These calculated values have been blurred a little, so none is exact.

Evaluating the conduction-band offset (second layer minus the first layer) for the SiSn (Sn content 6.25%)/SiGe (Ge content 90.625%) interface grown on Si(001) with approximate HSE06 + SOC gives about 0.46 eV.
In the case of the β-Al0.25In0.25Ga1.5O3/β-(In0.125Ga0.875)2O3 interface grown on β-Ga2O3(−201), the conduction-band offset (second layer minus the first layer) from approximate dielectric-dependent hybrid + SOC is -0.2 eV.
Based on approximate HSE06 + SOC, the conduction-band offset (second layer minus the first layer) for In0.125Al0.875As0.625P0.375/GaAs on GaAs(001) is estimated at -0.18 eV.
This section concerns the AlAsSb (Sb content 87.5%)/Al0.5625Ga0.4375As0.125Sb0.875 interface grown on In0.0625Al0.9375Sb(001), whose conduction-band offset (second layer minus the first layer) in approximate HSE06 + SOC is -0.1 eV.
For the Cd0.8125Mg0.1875S0.5Te0.5/CdMgSe (Cd content 50%) interface grown on ZnTe(001), the approximate HSE06 + SOC conduction-band offset (second layer minus the first layer) is about 0.13 eV.
This section concerns the SiGe (Ge content 81.25%)/Ge interface grown on Si0.5Ge0.5(001), whose conduction-band offset (second layer minus the first layer) in approximate HSE06 + SOC is about 0.30 eV.
If you need the conduction-band offset (second layer minus the first layer) for Al0.1875Ga0.8125As/In0.4375Ga0.5625As0.5P0.5 on GaAs(001), approximate HSE06 + SOC gives about -0.28 eV.
The approximate HSE06 + SOC number for the conduction-band offset (second layer minus the first layer) of the InAlAs (In content 75%)/In0.5Al0.5As0.125P0.875 interface grown on InP(001) is about 0.34 eV.
The approximate HSE06 + SOC data give the conduction-band offset (second layer minus the first layer) for In0.75Al0.25As0.125P0.875/AlAs on GaAs(001) as -0.04 eV.
Approximate HSE06 + SOC puts the conduction-band offset (second layer minus the first layer) for InAs0.875Sb0.125/AlSb on InAs(001) at about 1.26 eV.
Checked the approximate HSE06 + SOC conduction-band offset (second layer minus the first layer) for the AlGaSb (Al content 37.5%)/InAlSb (In content 12.5%) interface grown on InAs(001) and got 0.07 eV.
Here the conduction-band offset (second layer minus the first layer) for KTaO3/LaAl0.5In0.5O3 on SrTiO3(001) (remark: this method failed a lab check: barrier for electrons) is given by approximate dielectric-dependent hybrid + SOC as 2.56 eV.
For reference, the approximate HSE06 + SOC conduction-band offset (second layer minus the first layer) for the GaSb/In0.25Ga0.75As0.375Sb0.625 interface grown on GaSb(110) is -0.54 eV.
Here the conduction-band offset (second layer minus the first layer) for InP/AlAs0.375Sb0.625 on InP(001) is given by approximate HSE06 + SOC as 0.51 eV.
Applied to the GaSb/InGaAs (In content 62.5%) interface grown on GaSb(001), approximate HSE06 + SOC gives the conduction-band offset (second layer minus the first layer) as about -1.12 eV.
For Si0.46875Ge0.53125/Ge on Si(001), approximate HSE06 + SOC gives the conduction-band offset (second layer minus the first layer) as about 0.11 eV.
Based on approximate HSE06 + SOC, the conduction-band offset (second layer minus the first layer) for AlAs/Al0.6875Ga0.3125As0.9375P0.0625 on GaAs(001) is estimated at about 0.26 eV.
Next is the InGaAs (In content 43.75%)/InAsP (P content 93.75%) interface grown on In0.9375Ga0.0625P(110), where approximate HSE06 + SOC puts the conduction-band offset (second layer minus the first layer) at 0.42 eV.
